# Estimates from a network trained on simulations for real and hypothetical materials

compound; functional; remark; work of adhesion (at most twice the metal's surface energy) [J/m²]
Mo2N (001) with a Sn (100) overlayer; ML-r2SCAN+rVV10; this method failed a lab check; 1.2
Ti2N (111) with a Pd (111) overlayer; ML-r2SCAN+rVV10; this method failed a lab check; 3.9